Estimates for ideal, clean interfaces

hexagonal Ti(0001) on a hexagonal BaAgSb(0001) substrate | ML-estimated r2SCAN+rVV10 (remark: this method failed a lab check: work of separation) | work of separation 0.77 J/m²
P63/mmc Zr(10-11) on Cmcm BaPdS2(110) | ML-estimated r2SCAN+rVV10 (remark: this method failed a lab check: work of separation) | work of separation 3.19 J/m²
Ba(110) coating on V2C(111) (ζ-Fe2N type) | ML-estimated r2SCAN+rVV10 (remark: this method has passed no lab check, and failed one on pairs that react) | work of separation 1.85 J/m²
P6/mmm ZrB2(0001) on Fm-3m Co2FeAl(100) | ML-estimated r2SCAN+rVV10 | work of separation 5.27 J/m²
rock-salt NbN(100) on a cubic MgSe(100) substrate | ML-estimated r2SCAN+rVV10 (remark: this method failed a lab check: work of separation) | work of separation 0.73 J/m²
hexagonal Ta4AlC3(0001) on a tetragonal NbPd3(112) substrate | ML-estimated r2SCAN+rVV10 | work of separation 4.64 J/m²
Pnma SrCaGe(100) on F-43m InAs(110) | ML-estimated r2SCAN+rVV10 | work of separation 0.87 J/m²
Pnma Ir2Si(001) on Pbam Ca2SnO4(101) | ML-estimated r2SCAN+rVV10 (remark: this method failed a lab check: work of separation) | work of separation 1.84 J/m²